Machine-learning estimates, not calculations

According to estimated HSE06, the Ba_Hf substitutional defect directly beside interstitial N in monoclinic HfO2 (space group P21/c) (remark: shallow levels aren't counted) has a +3/+1 level, VBM-referenced of 0.85 eV.
According to surrogate HSE06, Cl occupying one C site and the N-on-Si substitution side by side in 4H-SiC (space group P63mc) (remark: shallow levels aren't counted) has a (+1/0) level measured from the valence band maximum of 2.57 eV.
At the estimated HSE06 level, F on O's site next to interstitial Be in β-Ga2O3 (remark: shallow levels aren't counted) shows a +3/+1 level, VBM-referenced of 3.56 eV.
At the ML-HSE06 level, a nearest-neighbor pair of a Cu_i interstitial and a Se_O substitution in α-Al2O3 (remark: shallow levels aren't counted) shows a ε(+1/-1) − E_V of 7.06 eV.